Machine-learning estimates, not calculations

Pbcm TlF(001) on Pm-3m KMgH3(110) by ML-r2SCAN+rVV10 -> work per unit area to separate the interface into two free surfaces 0.75 J m-2
MAX-phase Zr2InN(0001) on a perovskite CaSnO3(100) substrate by ML-r2SCAN+rVV10 (remark: this method failed a lab check: work of separation) -> work per unit area to separate the interface into two free surfaces 4.29 J m-2